| Formula | Theory | Remark | Work of separation [J/m²] |
|---|---|---|---|
| Pt(111) on Nb2C(01−11) (anti-CdI2 structure) | ML-r²SCAN+rVV10 | this method failed a lab check | 4.64 |
| Sb(0001) on NaTaO3(120) (orthorhombic perovskite structure) | ML-r²SCAN+rVV10 | this method failed a lab check | 0.21 |
| IrO2(110) (rutile structure) covered by Zn(0001) | ML-r²SCAN+rVV10 | this method failed a lab check | 2.14 |
| LiCl(001) (rock salt structure) covered by Os(0001) | ML-r²SCAN+rVV10 | this method failed a lab check | 0.46 |